- (001) CeAsZn surface [Imma]: ML-r²SCAN electron work function 3.0 eV
- ZnxCd1−xSe (x = 0.3125)/ZnSe interface on a (110) InP substrate: ML-HSE06 with spin–orbit coupling (remark: this method failed a lab check) band offset CBM(ZnSe) − CBM(Zn0.3125Cd0.6875Se) 0.3 eV
- (310) spinel Cd2SiO4 surface: ML-r²SCAN surface formation energy 0.8 J/m²
- AlInN2(110) (Pmc2_1) [wurtzite (10-10)] covered by PtSi(101) (Pnma), lattice match 2: ML-r²SCAN+rVV10 with HSE06 band edges (remark: this method failed a lab check) φBn 0.5 eV
- Ca3V5O12 [Ia-3d], neutral O vacancy, μ_O at the O-rich limit: ML-r²SCAN E_f 5.3 eV
- YAg on AlN(10-10): ML-r²SCAN with HSE06 band edges (remark: this method failed a lab check) φBn 2.5 eV
- CuFeS2 [I-42d], Sb on S's site: ML-DD-RSH-CAM (remark: further charges may be stable) charge-state transition level (−1/0) referenced to the VBM 1.1 eV
- Os5As4S6 [P21/c]: ML-r²SCAN, quasi-harmonic to first order r²SCAN orientation-averaged coefficient of linear thermal expansion at 300 K 6 ppm/°C
- Ba3Ga2As2S2 [R-3m]: ML-r²SCAN modulus of rigidity 30 GPa
- 1L GeSe/IrTe2 interface: ML-r²SCAN+rVV10 with HSE06 band edges (remark: this method failed a lab check) φBn 1.5 eV
- La4SbO4Cl [Pm]: ML-r²SCAN ΔEf -3.2 eV/atom
- (010) PbSnP2S6 surface [P2_1]: ML-r²SCAN surface formation energy 0.2 J/m²
- (001) RbCuSe4 surface [P2_12_12_1]: ML-r²SCAN+rVV10 ionisation energy 4.0 eV
- a-Ge51Sb17Te32: an ML model of a learned potential mass per unit volume 5.4 g/cm³
- Hf2TiNiRh2In3 [Amm2]: ML-r²SCAN B0 149 GPa
- amorphous Si40Al35Zr25 oxide: ML-r²SCAN with HSE06's shift (remark: a learned potential made the glass; this method failed a lab check) predicted Tauc gap 5.7 eV
- crystalline Zr3Mo on amorphous HfO2 with 4.5 O/nm² between them: ML-r²SCAN (remark: a learned potential made the glass) unrelaxed W_sep 3.4 J/m²
- I4/mmm Mn3Ga(001) on P63/mmc PdTe(10-11): ML-r²SCAN+rVV10 (remark: this method failed a lab check) ideal work of separation 2.7 J/m²
- W(110)/MgTiO3(10−14) (ilmenite structure): ML-r²SCAN+rVV10 with HSE06 band edges φBn 0.9 eV
- amorphous Cu63H37 at 2.417 g/cm³: ML-r²SCAN+rVV10 (remark: a learned potential made the glass) Young's modulus of elasticity 141 GPa
- (112) AgPdF6 surface [P-1], from the bulk band edges: ML-r²SCAN ionisation energy 8.6 eV
- luzonite-type In0.25Ga0.75N, H at an interstitial site: ML-DD-RSH-CAM (remark: further charges may be stable) charge-state transition level (0/+1) referenced to the VBM 2.4 eV
- ordered Ga0.5In0.5P [I-42d], migration of the In interstitial, ion charge: 3, path: the easiest: ML-HSE06 on a learned potential's paths diffusion energy barrier 0.8 eV
- Y2Al2In [Immm]: ML-r²SCAN modulus of rigidity 46 GPa